1. Tm2BeSi3 (Fmmm): ML-DFT (r2SCAN) cohesive energy 5.11 eV/atom
2. Fr3Rb5H8 (R-3m): ML-r2SCAN+rVV10 shifted to the HSE06 gap predicted onset above band gap 0.070 eV
3. Ba2 S4 Ti1 (P2_1/m): ML-r2SCAN+rVV10 and r2SCAN highest polar longitudinal frequency 488 cm-1
4. dysprosium orthogallate (DyGaO3) (P6_3cm), evaluated at temperature T = 300 K: ML-DFT (r2SCAN) tunnelling percent of conductivity 4.4
5. Ba8 Co8 O23 (I4mm), neutral Co vacancy, Co-rich: ML-r2SCAN+U change of net moment -0.54 μB
6. Mg2 Pt9 Y1 (R-3m): ML-DFT (r2SCAN) width of hyperbolic range 0.000 eV
7. Ca1 Ir4 Si3 (P4/mmm): ML-DFT (r2SCAN) longitudinal sound speed 5.05 km/s
8. GaAs1−xSbx (x = 0.875)–AlxGa1−xSb (x = 0.8125) heterointerface, coherently strained to (001)-oriented InP0.5625Sb0.4375: ML-HSE06+SOC predicted second layer's gap 1.39 eV
9. Ca3Al4Au4 (Immm): ML-DFT (r2SCAN) rms Fermi velocity 6.10 ×10⁵ m/s
10. Mg2 Nb1 Ni4 Sn1 (P4/mmm): ML-DFT (r2SCAN) absorption of a small sphere in water (700 to 1350 nm) 5.92 μm²/μm³
11. Cr1 O7 Pb3 Sb1 (I4mm): ML-r2SCAN+U shifted to the HSE06 gap birefringence at 589 nm 0.052
12. Nb3Zn2Ir (Cmmm): ML-DFT (r2SCAN) highest plasma frequency 4.67 eV
13. H9 N1 O3 Se9 (P-1): ML-r2SCAN+rVV10 shifted to the HSE06 gap onset of direct absorption at 10 per μm 2.69 eV
14. Co2 S1 (Cmcm): ML-r2SCAN+rVV10 density 5.98 g/cm³
15. Ge11 N16 Ti1 (Pm): ML-DFT (r2SCAN) hydrostatic bulk modulus 162 GPa
16. B1 F24 Gd2 Li6 Y3 (P-1): ML-r2SCAN+SOC conduction spin splitting coefficient α 0.0000 eV Å